Estimates for ideal, clean interfaces

Within surrogate r2SCAN+rVV10, cubic Nb3Pt(110) with a tetragonal Pd4Se(100) overlayer is found to have a work of separation of 4.89 J/m².
tetragonal BaO2(110) with an orthorhombic Nb3B4(001) overlayer was studied in surrogate r2SCAN+rVV10 (remark: this method failed a lab check: work of separation), where its work of separation equals 4.5 J/m².
Within surrogate r2SCAN+rVV10, tetragonal Ca3BN3(110) with a cubic Ir(111) overlayer (remark: this method failed a lab check: work of separation) is found to have a work of separation of 1.96 J/m².
P42/mnm RuIn3(101) on Pna21 BiInO3(010) was studied in surrogate r2SCAN+rVV10, where its work of separation equals 1.14 J/m².
TiSi2(001) [Cmcm] with a cubic TaN(100) overlayer was studied in surrogate r2SCAN+rVV10, where its work of separation equals 2.27 J/m².
Within surrogate r2SCAN+rVV10, R-3c GaBO3(10-11) on Fm-3m KBr(110) is found to have a work of separation of 0.44 J/m².
rhombohedral Pt2Te3(0001) with a tetragonal FePd(101) overlayer was studied in surrogate r2SCAN+rVV10, where its work of separation equals 1.47 J/m².
the Ca-terminated CaZrO3(010)–Au(001) interface was studied in surrogate r2SCAN+rVV10 (remark: this method failed a lab check: a work of adhesion's change between two substrates), where its work of separation equals 1 J/m².
zinc-blende AlSb(100) with a rock-salt HoS(100) overlayer was studied in surrogate r2SCAN+rVV10 (remark: this method failed a lab check: work of separation), where its work of separation equals 1.08 J/m².
Pnma ZrGe(010) on Pnma PdSi(101) was studied in surrogate r2SCAN+rVV10, where its work of separation equals 2.4 J/m².
Within surrogate r2SCAN+rVV10, P-31c Ti6O(10-10) on Im-3m Li(100) is found to have a work of separation of 1.93 J/m².
the Mo2N(100)–CuPd(110) interface was studied in surrogate r2SCAN+rVV10 (remark: this method has passed no lab check, and failed one on pairs that react), where its work of separation equals 3.27 J/m².
Within surrogate r2SCAN+rVV10, I4/mmm Na2HgO2(110) on P63mc BeO(11-20) is found to have a work of separation of 1.13 J/m².
Within surrogate r2SCAN+rVV10, the rock salt-structured TaN(110)–Pt(001) interface (remark: this method has passed no lab check, and failed one on pairs that react) is found to have a work of separation of 4.5 J/m².
monoclinic V2O5(001) with a trigonal Nd2O2Se(0001) overlayer was studied in surrogate r2SCAN+rVV10, where its work of separation equals 1.02 J/m².
orthorhombic Sr2In2O5(100) with a tetragonal Zr3Te(101) overlayer was studied in surrogate r2SCAN+rVV10 (remark: this method failed a lab check: work of separation), where its work of separation equals 4.69 J/m².